# Values estimated by a neural network for possibly hypothetical materials (not calculations)

Calculations on TcKF6 [No. 148] with ML-HSE06 yield a predicted Eg of 1.92 eV.